Estimates, from a fitted model

Columns: ML-estimated band gap [eV]; ML-estimated thermal conductivity [W/(cm K)]
Co$_{4}$Sm$_{8}$Mn$_{5}$O$_{21}$ is 2.1 0.0219
Tl0.2Rb0.3GePb1.75Se4 is 1.3 0.00371
CdBrCl is 5.0 0.0128
As$_{2}$Te$_{0.92}$S$_{0.08}$ is 0.76 0.0123
SnCH$_{5}$N$_{2}$I$_{2.4}$Br$_{0.6}$ is 1.7 0.0107
SrCu$_{0.6}$B$_{5.4}$ is 1.4 0.160
Ir$_{0.91}$S$_{1.6}$Sc$_{0.4}$ (space group Pa-3) is 1.3 0.070
MoCs$_{2}$Br$_{4}$O$_{2}$ is 2.3 0.0052
TaScO$_{4}$ is 5.1 0.051
Be2EuSb2 is 0.59 0.066
AgAs$_{0.39}$Sb$_{0.61}$S$_{2}$ is 1.9 0.00322
MgBi2Se4 is 0.59 0.0091
Cd$_{0.84}$Zn$_{0.16}$S$_{0.5}$Se$_{0.5}$ is 2.1 0.0339
CsZr0.28W1.72O6 is 3.4 0.0148
TlNb$_{3}$C$_{2}$O$_{12}$ is 3.3 0.0172
Ag$_{0.6128}$Cu$_{0.0323}$Zr$_{0.615}$Sn$_{0.38}$S$_{2}$ is 1.4 0.0068